Compound; Functional; Remark; Formation energy per atom (E_form) [eV atom⁻¹]
amorphous silicon lanthanum boron oxynitride (La/(Si+La+B) = 0.31, B/(Si+La+B) = 0.09, N/(N+O) = 0.34); ML-r²SCAN+rVV10; a learned potential made the glass; -2.53
amorphous Ga62Ni33Zn5 oxide; ML-r²SCAN+rVV10; a learned potential made the glass; -1.88
amorphous silicon aluminum oxynitride (Al/(Si+Al) = 0.39, N/(N+O) = 0.84); ML-r²SCAN+rVV10; a learned potential made the glass; -1.46
amorphous Hf79Zr14Si7 oxide; ML-r²SCAN+rVV10; a learned potential made the glass; -3.67